| Crystal | Method | Remark | Estimated E_g including tail states [eV] |
|---|---|---|---|
| a-Si0.81La0.12Sc0.07OxNy (N/(N+O) = 0.09) | ML-r²SCAN | a learned potential made the glass | 3.78 |